Surrogate-model predictions

## diamond cubic Si, I on Si's site next to interstitial Si
ML-HSE06 results
binding energy (positive if they attract) (between neutral defects): 2.59 eV

## monoclinic HfO2 in P21/c, nearest-neighbour configuration of an extra Na atom between lattice sites and a single H interstitial
ML-predicted HSE06 results
binding energy at E_F = the conduction band's bottom: 0.19 eV